ML-HSEsol gives monoclinic InNaKLiCl₆ (space group #4) an estimated VBM–CBM gap of 5.1 eV. ML-HSE06 gives hexagonal NiCd₆U₃Na₃N₁₁ (space group #193) an estimated VBM–CBM gap of 1.0 eV. ML-HSE06 gives monoclinic IrSm₂₃Ti₈O₄₈ (space group #3) (remark: 4f levels left out) an estimated VBM–CBM gap of 1.8 eV. ML-HSE06 gives tetragonal Zn₃TeI₄ (space group #119) an estimated VBM–CBM gap of 3.0 eV. ML-HSE06 predicts that rhombohedral Er₆BI₁₂ (space group #148) (remark: 4f levels left out) has an estimated VBM–CBM gap of 0.4 eV. ML-HSE06 predicts that K3RbTl2H6 (space group P-3m1) has an estimated VBM–CBM gap of 2.3 eV. ML-HSE06 predicts that rhombohedral MgFeSe₂ (space group #160) has an estimated VBM–CBM gap of 2.3 eV. ML-HSE06 gives cubic Mn₄Cu₃HoS₁₂ (space group #204) (remark: 4f levels left out) an estimated VBM–CBM gap of 0.0 eV. ML-HSE06+D3 predicts that rhombohedral Mn₃WSe₂S₆ (space group #160) has an estimated VBM–CBM gap of 0.0 eV. ML-HSE06 predicts that monoclinic PdRhSe₃ (space group #6) has an estimated VBM–CBM gap of 0.0 eV. ML-HSE06 predicts that cubic Bi₃Ni₅In₂Zn₂As₃ (space group #198) has an estimated VBM–CBM gap of 0.0 eV. ML-HSE06 gives Cs2NpBr4H2 (space group C2/m) an estimated VBM–CBM gap of 3.4 eV. ML-HSE06 predicts that monoclinic FrHBrCl (space group #11) has an estimated VBM–CBM gap of 5.6 eV. ML-HSE06 gives orthorhombic LiCl·H₂O (space group #63) an estimated VBM–CBM gap of 6.9 eV. ML-HSE06 gives orthorhombic C₆S (space group #51) an estimated VBM–CBM gap of 0.0 eV. ML-HSE06 predicts that triclinic LiAuI₄O₁₂ (space group #1) has an estimated VBM–CBM gap of 3.6 eV. ML-HSE06 predicts that monoclinic Tc₃Cl₄F₈ (space group #3) has an estimated VBM–CBM gap of 2.6 eV. ML-HSE06 predicts that orthorhombic MgCaCs₂P₂ (space group #72) has an estimated VBM–CBM gap of 2.2 eV. ML-HSE06 gives trigonal ScPr₈Rb₂₄Sb₁₅O₄₈ (space group #156) (remark: 4f levels left out) an estimated VBM–CBM gap of 3.8 eV. ML-HSE06 predicts that orthorhombic TiMnN₂ (space group #55) has an estimated VBM–CBM gap of 0.1 eV. ML-HSE06 predicts that orthorhombic Ba₃SiAs₄ (space group #62) has an estimated VBM–CBM gap of 1.4 eV. ML-HSE06 predicts that orthorhombic KPbO₅As (space group #33) has an estimated VBM–CBM gap of 2.9 eV. ML-HSE06 predicts that rhombohedral MnSrO₂ (space group #166) has an estimated VBM–CBM gap of 3.3 eV. ML-HSE06 predicts that tetragonal ZnBeCu₄Ge₂S₈ (space group #111) has an estimated VBM–CBM gap of 1.5 eV.